# Values estimated by a neural network for materials that may not exist (not simulated directly)

[ML-r2SCAN + SOC] Cs2LiH3 (Cmcm): valence spin splitting coefficient α = 0.0000 eV Å
[ML-r2SCAN + SOC] LiMnP (Pbam): valence spin splitting coefficient α = 0.0000 eV Å